Y4N2S3 (space group C2/c), at 300 K
functional: ML-DFT-r2SCAN
lattice thermal conductivity (k_L): 5.5 W/m·K